These calculated values have been blurred a little, so none is exact

{"formula": "HfO2", "case": "Hf-site Sn with an adjacent Hf vacancy, q = -4, polar orthorhombic", "xc": "approximate r2SCAN", "remark": "The r2SCAN search in the smaller supercell gave a path whose top lies 0.5 eV above this path's highest saddle in that same cell; The r2SCAN search in 96 sites also met a path whose top is at only about 2.2 eV", "energy barrier for diffusion (excluding formation) (along [0 0 1]) [eV]": 2.57}
{"formula": "Nb", "case": "interstitial C, bcc", "xc": "approximate r2SCAN", "energy barrier for diffusion (excluding formation) (in all three dimensions) [eV]": 1.17}
{"formula": "La2O3", "sg": "P-3m1", "case": "Si migration by the interstitial mechanism, hexagonal, charge +4", "xc": "approximate HSE06", "remark": "The lowest form's or the saddle's largest moves, in the smaller cell and then in HSE06, add up to over 0.8 Å, so HSE06's value is less sure", "diffusion barrier (within the (0 0 1) plane) [eV]": 2.28}
{"formula": "HfZrO4", "case": "As interstitial carrying total charge +5, ordered ferroelectric", "xc": "approximate HSE06", "migration barrier (along [1 0 0]) [eV]": 2.8}
{"formula": "YF3", "sg": "Pnma", "case": "migration of interstitial H, orthorhombic, charge -1", "xc": "approximate r2SCAN", "energy barrier for diffusion (excluding formation) (in all three dimensions) [eV]": 0.14}
{"formula": "GaP", "case": "Au interstitial carrying total charge -1, zinc-blende", "xc": "approximate r2SCAN", "long-range migration barrier (in all three dimensions) [eV]": 1.52}
{"formula": "BeO", "case": "N_O + V_O complex in charge state -1, wurtzite", "xc": "approximate r2SCAN", "remark": "At the highest saddle the closed shell isn't the lowest electronic state", "migration enthalpy (within the (0 0 1) plane) [eV]": 5.58}
{"formula": "SnO2", "case": "Ga_Sn–V_Sn pair carrying total charge -5, rutile", "xc": "approximate r2SCAN", "remark": "r2SCAN's barrier changed by -0.32 eV from the smaller supercell to the larger, so it may not be converged in the cell's size; The guest and the vacancy have formal charges of one sign, so they may repel, and be kept together only by the definition", "migration barrier (along [0 0 1]) [eV]": 2.08}
{"formula": "In2O3", "sg": "Ia-3", "case": "vacancy-mediated Be diffusion, bixbyite, on In's site, paired with a vacancy of In, charge -4", "xc": "approximate r2SCAN", "remark": "The guest and the vacancy have formal charges of one sign, so they may repel, and be kept together only by the definition", "diffusion barrier (in all three dimensions) [eV]": 1.48}
{"formula": "Rh", "sg": "Fm-3m", "case": "Au_Rh–V_Rh pair, fcc", "xc": "approximate r2SCAN", "long-range migration barrier (in all three dimensions) [eV]": 1.16}
{"formula": "MgO", "case": "Pt_i^0, rock-salt", "xc": "approximate HSE06", "long-range migration barrier (in all three dimensions) [eV]": 1.02}
{"formula": "BN", "case": "interstitial As atom, q = -1, zinc-blende", "xc": "approximate r2SCAN", "activation energy for migration (in all three dimensions) [eV]": 6.65}
{"formula": "LiTaO3", "sg": "R3c", "case": "N_O–V_O pair [+1], rhombohedral", "xc": "approximate HSE06", "migration barrier (within the (0 0 1) plane) [eV]": 1.72}
{"formula": "θ-Al2O3", "case": "+1 state of interstitial Ga", "xc": "approximate HSE06", "diffusion barrier (along [0 1 0]) [eV]": 0.39}
{"formula": "AlAs", "case": "C interstitial [-2], zinc-blende", "xc": "approximate r2SCAN", "rate-limiting migration barrier (in all three dimensions) [eV]": 1.41}
{"formula": "β-Ga2O3", "case": "Si substituting Ga and migrating via a Ga vacancy carrying total charge -2", "xc": "approximate r2SCAN", "remark": "r2SCAN's barrier changed by +0.40 eV from the smaller supercell to the larger, so it may not be converged in the cell's size", "activation energy for migration (within the (1 0 0) plane) [eV]": 3.33}
{"formula": "C", "sg": "Fd-3m", "case": "interstitial H atom with charge -1, diamond-cubic", "xc": "approximate r2SCAN", "rate-limiting migration barrier (in all three dimensions) [eV]": 2.31}
{"formula": "4H-SiC", "case": "As on the Si site paired with a Si vacancy with charge +1", "xc": "approximate r2SCAN", "remark": "The program warned of excitonic_instability at the lowest form or on the highest hop, so an electronic state may not be the lowest; At the highest saddle the closed shell isn't the lowest electronic state; If the spin changes on the way, to 2 unpaired electrons, the barrier in r2SCAN could be as low as 5.51 eV", "migration energy (at least along [1 2 0]) [eV]": 5.85}
{"formula": "zinc-blende ZnS", "case": "interstitially diffusing Sb carrying total charge +1", "xc": "approximate r2SCAN", "migration enthalpy (in all three dimensions) [eV]": 0.46}
{"formula": "crystalline InGaZnO4, with Ga and Zn ordered in rows", "case": "Sb atom at an interstitial site with charge +3", "xc": "approximate r2SCAN", "remark": "In r2SCAN a form with the displaced host atom further from the guest, or the host further rearranged, lies up to 0.3 eV below the lowest compact form", "long-range migration barrier (along [0 1 0]) [eV]": 1.35}
{"formula": "AlN", "sg": "P63mc", "case": "Br migration by the interstitial mechanism, wurtzite, charge -1", "xc": "approximate r2SCAN", "remark": "r2SCAN's barrier changed by +0.30 eV from the smaller supercell to the larger, so it may not be converged in the cell's size", "migration energy (within the (0 0 1) plane) [eV]": 1.21}
{"formula": "GaAs", "case": "Ge interstitial [0], zinc-blende", "xc": "approximate r2SCAN", "long-range migration barrier (in all three dimensions) [eV]": 0.49}
{"formula": "TiO2", "sg": "P42/mnm", "case": "O-site C with an adjacent O vacancy in the 0 charge state, rutile", "xc": "approximate r2SCAN", "remark": "The test that the top is a first-order saddle didn't settle", "activation energy for migration (in all three dimensions) [eV]": 1.38}
{"formula": "hafnon, HfSiO4", "case": "interstitial Ga in charge state +1", "xc": "approximate HSE06", "rate-limiting migration barrier (along [0 0 1]) [eV]": 0.09}